{"formula": "ZnZrIn4", "sg": "Cmcm", "xc": "ML-r²SCAN", "shear modulus of elasticity [GPa]": 27}
{"formula": "Na2CdGeSe4", "sg": "Pca2_1", "xc": "ML-r²SCAN+rVV10", "shear modulus of elasticity [GPa]": 10}
{"formula": "CaW2Pd10", "sg": "Cmcm", "xc": "ML-r²SCAN", "shear modulus of elasticity [GPa]": 66}
{"formula": "HfZr3Mn9GaNi", "sg": "Amm2", "xc": "ML-r²SCAN", "shear modulus of elasticity [GPa]": 75}
{"formula": "TiIrZn2", "sg": "Pmmn", "xc": "ML-r²SCAN", "shear modulus of elasticity [GPa]": 63}
{"formula": "SrMg4Tl2", "sg": "C222_1", "xc": "ML-r²SCAN", "shear modulus of elasticity [GPa]": 21}
{"formula": "Ac2LaYSb2P2Pd2", "sg": "P4/nmm", "xc": "ML-r²SCAN", "shear modulus of elasticity [GPa]": 37}
{"formula": "Fr3Br2Cl", "sg": "P-3m1", "xc": "ML-r²SCAN+rVV10", "shear modulus of elasticity [GPa]": 5}